These calculated values have been blurred a little, so none is exact

cubic Y2O3 (Ia-3), Ge replacing an Y atom paired with a H interstitial by approximate HSE06 (remark: some electrons of Ge_Y–H_i(-4) may be the host's own) -> energy of the -2/-4 transition below the conduction band bottom 0.14 eV